Machine-learning estimates, not calculations

crystal, functional, remark, interfacial work of separation [J/m²]
Au(111) deposited on WSi-terminated W5Si3-structured W5Si3(110), estimated r2SCAN+rVV10, "this method has passed no lab check, and failed one on pairs that react", 3.4
film of NiMnSb(110) on rhombohedral BaTiO3(11-20), estimated r2SCAN+rVV10, this method failed a lab check: work of separation, 1.8
P63/mcm Zr5Si3(10-10) on P63/mmc MoSe2(0001), estimated r2SCAN+rVV10, this method failed a lab check: work of separation, 1.6
film of AlGaN2(110) [wurtzite (10-10)] on AgAlSe2(103), estimated r2SCAN+rVV10, -, 1.8
film of ScAs(100) on Ag3Sn(001), estimated r2SCAN+rVV10, -, 0.9
P213 CoSi(111) on R-3m MoB2(10-14), estimated r2SCAN+rVV10, -, 3.8
film of fcc Co(100) on Co2AlSi2(11-20), estimated r2SCAN+rVV10, -, 3.9
film of ZnF2(101) on Li2O(111), estimated r2SCAN+rVV10, -, 0.6
Pnma SrZnO2(001) on Fm-3m CeO2(111), estimated r2SCAN+rVV10, -, 1.7
Ga(010) deposited on MnP-structured NiGe(111), estimated r2SCAN+rVV10, "this method has passed no lab check, and failed one on pairs that react", 1.9
film of PdGa(100) on SrIn2P2(0001), estimated r2SCAN+rVV10, this method failed a lab check: work of separation, 2
film of hexagonal CuAlO2(10-10) on FeS2(100), estimated r2SCAN+rVV10, -, 0.5